Rough figures, taken from calculations and perturbed at random

## HfO2, interstitial Si carrying total charge +4, polar orthorhombic
approximate r2SCAN results
migration barrier (along [0 0 1]): 1.72 eV

## wurtzite AlN, S_N substitutional defect paired with Be occupying one Al site at nearest-neighbour distance
approximate HSE06 results
thermodynamic charge transition level (+1/0) from the valence band: 0.61 eV

## silicon, Pt_Si substitutional defect with the Al-on-Si substitution as its nearest neighbour
approximate HSE06 results
binding energy (positive if they attract) (Al_Si(-1) + Pt_Si(0) → Al_Si–Pt_Si(-1)): 0.9 eV

## α-quartz GeO2 (space group P3121), B on Ge's site
approximate HSE06 results
remark: the host may rearrange around B_Ge(+1)
transition level above valence band (+1/0): -0.04 eV

## LaAlO3 (space group R-3c), S migration by the interstitial mechanism, rhombohedral, charge -2
approximate r2SCAN results
migration barrier (in all three dimensions): 1.98 eV

## zinc-blende InP (space group F-43m), Be on the In sublattice adjacent to Zn occupying one In site
approximate HSE06 results
remark: the host may rearrange around Be_In–Zn_In(0)
transition level above valence band (0/-2): 0.15 eV

## hexagonal GaN, nearest-neighbour configuration of substitutional Fe on the Ga site and a vacant Ga site
approximate HSE06 results
association energy for Fe_Ga(0) + v_Ga(+1) → Fe_Ga–v_Ga(+1): 0.18 eV

## Cu2O (space group Pn-3m), empty O lattice site paired with an interstitial H atom at nearest-neighbour distance
approximate HSE06 results
binding energy, neutral complex from neutral partners: 0.75 eV